Predictions of a model fitted to DFT for materials that may not exist (not calculations).

With ML-r²SCAN+rVV10 with HSE06 band edges, we obtain for a Ho substitutional on Rh (Ho(Rh)) in AgRhSiTe4Zn (I-4) (at the allowed chemical potentials that minimize its formation energy) (remark: further charges may be stable) a formation energy with Fermi level in mid gap of 1.88 eV.
Calculations on a F substitutional on O (F(O)) in Bi3LuO6 (R-3) (at the allowed chemical potentials that minimize its formation energy) with ML-r²SCAN with HSE06 band edges (remark: further charges may be stable) yield a formation energy with Fermi level in mid gap of -0.02 eV.
Calculations on a F interstitial (F(i)) in Al2GeMgSb4 (I-4) with an ML model of the study of a defect (r²SCAN+rVV10, against HSE06's band edges) (remark: further charges may be stable) yield a defect's formation energy in mid-gap, under the growth that favours it of 1.73 eV.
Calculations on a Ni interstitial (Ni(i)) in AlP (F-43m) (at the allowed chemical potentials that minimize its formation energy) with ML-r²SCAN with HSE06 band edges (remark: further charges may be stable) yield a formation energy with Fermi level in mid gap of 1.62 eV.
Calculations on a Te substitutional on Cl (Te(Cl)) in Cl9In2Ta3 (C2/m) (at the allowed chemical potentials that minimize its formation energy) with ML-r²SCAN+rVV10 with HSE06 band edges (remark: further charges may be stable) yield a formation energy with Fermi level in mid gap of 0.14 eV.
With ML-r²SCAN+rVV10 with HSE06 band edges, we obtain for Ga on the S site (Ga(S)) in Ga2STe2 (Imm2) (at the allowed chemical potentials that minimize its formation energy) (remark: further charges may be stable) a formation energy with Fermi level in mid gap of 1.76 eV.
Calculations on the S vacancy (V(S)) in Al2BaS4 (Fddd) (at the allowed chemical potentials that minimize its formation energy) with ML-r²SCAN with HSE06 band edges (remark: further charges may be stable) yield a formation energy with Fermi level in mid gap of 1.65 eV.
Calculations on the Ra vacancy (V(Ra)) in Ag2GeRaSe3Te (Cm) (at the allowed chemical potentials that minimize its formation energy) with ML-r²SCAN+rVV10 with HSE06 band edges (remark: further charges may be stable) yield a formation energy with Fermi level in mid gap of 0.23 eV.